Estimates, from a fitted model

For each compound: ML-estimated highest phonon frequency [cm⁻¹]; ML-estimated bulk modulus [GPa]; ML-estimated Debye temperature Θ_D [K]
Mn₀.₆₃Fe₀.₃₇CO₃ | 1452 110 500
GaAs₂I₉ [#61] | 248 9.6 110
OsBr₄ | 288 13.0 120
Hf₀.₉₆Zr₀.₀₄C | 530 242 570
Na₂B₂Pd | 1048 57 360
TiZn₂TeO₆ | 852 73 360
Ti₂Ta₂O₉ | 913 163 500
GeCl₂ | 310 19.2 180
WCu₃TiCa₈O₁₅ | 784 116 440
PtNaRbCsF₉ | 578 20.7 190
Mn₂Zr₃Ba₃Cs₄F₃₀ | 670 24.0 210
LiCaSb | 344 38.6 300
BiAgRb₂Br₆ | 179 23.4 140
Ta0.92Nb0.08 | 191 199 250
Ag2Ca4Ge8O21 | 888 101 410
Cr3P2S3N2Cl7 | 991 21.2 230
Cr₃LiK₄O₇ | 714 70 410
Ir₂Ba₃O₇ | 649 122 300
WFeVO₇ [#2] | 1014 80 350
CsAg(CN)2 | 2221 14.0 130
LiClO₃ | 997 27.4 350
IrNiTb₂O₆ [#14] | 656 184 370
Dy(HSe)3 | 2142 27.7 200
Ca₃P₂ZnO₉ | 1125 96 500
MgAgSb3C3O15 | 1497 90 400
Co₂TeO₆ | 789 195 570
PbI₄ | 156 10.8 97
SbAuS | 309 38.3 170
InTiO3 | 734 102 390
MoMn₃O₆ | 754 118 420
MgGeAs2 | 313 63 300
Ba2DyTaO6 | 818 155 420